Surrogate-model predictions for possibly hypothetical materials.

InxGa1−xP (x = 0.9375)/In0.9375Ga0.0625As0.75P0.25 heterostructure (substrate: GaAs(001)) by ML-HSE06 + spin-orbit coupling (remark: this method failed a lab check) => valence band offset Ev(In0.9375Ga0.0625P) − Ev(In0.9375Ga0.0625As0.75P0.25) -0.5 eV
InxGa1−xP (x = 0.1875)/AlAs heterostructure (substrate: GaAs(001)) by ML-HSE06 + spin-orbit coupling (remark: this method failed a lab check) => valence band offset Ev(In0.1875Ga0.8125P) − Ev(AlAs) 0.2 eV
Ge/AlxGa1−xAs (x = 0.25) heterostructure (substrate: Si0.5Ge0.5(001)) by ML-HSE06 + spin-orbit coupling (remark: this method failed a lab check) => valence band offset Ev(Ge) − Ev(Al0.25Ga0.75As) 0.7 eV
InxAl1−xAs (x = 0.6875)/GaAs1−xSbx (x = 0.8125) heterostructure (substrate: InP(110)) by ML-HSE06 + spin-orbit coupling (remark: this method failed a lab check) => valence band offset Ev(In0.6875Al0.3125As) − Ev(GaAs0.1875Sb0.8125) -0.8 eV
Si1−xGex (x = 0.5)/Zn0.375Cd0.0625Mg0.5625S0.75Se0.125Te0.125 heterostructure (substrate: Si(001)) by ML-HSE06 + spin-orbit coupling (remark: this method failed a lab check) => valence band offset Ev(Si0.5Ge0.5) − Ev(Zn0.375Cd0.0625Mg0.5625S0.75Se0.125Te0.125) 1.4 eV
InxGa1−xAs (x = 0.6875)/Al0.75Ga0.25As0.375Sb0.625 heterostructure (substrate: GaAs(001)) by ML-HSE06 + spin-orbit coupling (remark: this method failed a lab check) => valence band offset Ev(In0.6875Ga0.3125As) − Ev(Al0.75Ga0.25As0.375Sb0.625) -0.2 eV
InxGa1−xAs (x = 0.8125)/InN heterostructure (substrate: In0.2325Ga0.7675As(001)) by ML-HSE06 + spin-orbit coupling (remark: this method failed a lab check) => valence band offset Ev(In0.8125Ga0.1875As) − Ev(InN) 0.2 eV
GaAs1−xPx (x = 0.875)/ZnxMg1−xSe (x = 0.875) heterostructure (substrate: InP(110)) by ML-HSE06 + spin-orbit coupling (remark: this method failed a lab check) => valence band offset Ev(GaAs0.125P0.875) − Ev(Zn0.875Mg0.125Se) 0.8 eV
ZnxCd1−xS (x = 0.5)/AlAs1−xPx (x = 0.9375) heterostructure (substrate: GaAs(001)) by ML-HSE06 + spin-orbit coupling (remark: this method failed a lab check) => valence band offset Ev(Zn0.5Cd0.5S) − Ev(AlAs0.0625P0.9375) -0.7 eV
Ge1−xSnx (x = 0.0625)/Si1−xGex (x = 0.96875) heterostructure (substrate: InP(001)) by ML-HSE06 + spin-orbit coupling (remark: this method failed a lab check) => valence band offset Ev(Ge0.9375Sn0.0625) − Ev(Si0.03125Ge0.96875) 0.0 eV
Ge/GaAs1−xSbx (x = 0.6875) heterostructure (substrate: InP(110)) by ML-HSE06 + spin-orbit coupling (remark: this method failed a lab check) => valence band offset Ev(Ge) − Ev(GaAs0.3125Sb0.6875) 0.1 eV
In0.25Ga0.75Sb/InAs0.9375P0.0625 on GaAs(001) by ML-HSE06 + spin-orbit coupling (remark: this method failed a lab check) => valence band offset Ev(In0.25Ga0.75Sb) − Ev(InAs0.9375P0.0625) 0.9 eV
Si0.21875Ge0.75Sn0.03125/Si0.5625Ge0.4375 on Ge(001) by ML-HSE06 + spin-orbit coupling (remark: this method failed a lab check) => valence band offset Ev(Si0.21875Ge0.75Sn0.03125) − Ev(Si0.5625Ge0.4375) 0.2 eV
In0.5625Ga0.4375As/Al0.4375Ga0.5625As0.0625Sb0.9375 on InP(001) by ML-HSE06 + spin-orbit coupling (remark: this method failed a lab check) => valence band offset Ev(In0.5625Ga0.4375As) − Ev(Al0.4375Ga0.5625As0.0625Sb0.9375) -0.6 eV
InxAl1−xSb (x = 0.1875)/GaAs1−xSbx (x = 0.3125) heterostructure (substrate: GaAs(001)) by ML-HSE06 + spin-orbit coupling (remark: this method failed a lab check) => valence band offset Ev(In0.1875Al0.8125Sb) − Ev(GaAs0.6875Sb0.3125) 0.4 eV
In0.1875Al0.625Ga0.1875N/In0.1875Al0.4375Ga0.375N on Al0.6875Ga0.3125N(10−10) by ML-HSE06 + spin-orbit coupling (remark: this method failed a lab check) => valence band offset Ev(In0.1875Al0.625Ga0.1875N) − Ev(In0.1875Al0.4375Ga0.375N) -0.2 eV
InxGa1−xP (x = 0.875)/GaAs1−xPx (x = 0.375) heterostructure (substrate: GaP(001)) by ML-HSE06 + spin-orbit coupling (remark: this method failed a lab check) => valence band offset Ev(In0.875Ga0.125P) − Ev(GaAs0.625P0.375) -0.1 eV
ZnSe1−xTex (x = 0.8125)/AlAs1−xSbx (x = 0.375) heterostructure (substrate: InAs(001)) by ML-HSE06 + spin-orbit coupling (remark: this method failed a lab check) => valence band offset Ev(ZnSe0.1875Te0.8125) − Ev(AlAs0.625Sb0.375) -0.2 eV
InAs1−xPx (x = 0.4375)/InxAl1−xAs (x = 0.625) heterostructure (substrate: GaSb(001)) by ML-HSE06 + spin-orbit coupling (remark: this method failed a lab check) => valence band offset Ev(InAs0.5625P0.4375) − Ev(In0.625Al0.375As) 0.0 eV
Si/Si0.71875Ge0.28125 on GaAs(001) by ML-HSE06 + spin-orbit coupling (remark: this method failed a lab check) => valence band offset Ev(Si) − Ev(Si0.71875Ge0.28125) -0.1 eV
Al0.5625Ga0.4375As0.3125Sb0.6875/Al0.6875Ga0.3125As0.5Sb0.5 heterostructure (substrate: InAs(001)) by ML-HSE06 + spin-orbit coupling (remark: this method failed a lab check) => valence band offset Ev(Al0.5625Ga0.4375As0.3125Sb0.6875) − Ev(Al0.6875Ga0.3125As0.5Sb0.5) 0.1 eV
In0.5625Ga0.4375As0.875P0.125/In0.8125Al0.1875As0.3125P0.6875 heterostructure (substrate: InP(110)) by ML-HSE06 + spin-orbit coupling (remark: this method failed a lab check) => valence band offset Ev(In0.5625Ga0.4375As0.875P0.125) − Ev(In0.8125Al0.1875As0.3125P0.6875) 0.3 eV
InAs1−xPx (x = 0.6875)/Al0.625Ga0.375As0.125Sb0.875 heterostructure (substrate: InP(110)) by ML-HSE06 + spin-orbit coupling (remark: this method failed a lab check) => valence band offset Ev(InAs0.3125P0.6875) − Ev(Al0.625Ga0.375As0.125Sb0.875) -0.8 eV
In0.625Al0.375As0.5Sb0.5/In0.625Ga0.375As0.75Sb0.25 on GaSb(001) by ML-HSE06 + spin-orbit coupling (remark: this method failed a lab check) => valence band offset Ev(In0.625Al0.375As0.5Sb0.5) − Ev(In0.625Ga0.375As0.75Sb0.25) 0.0 eV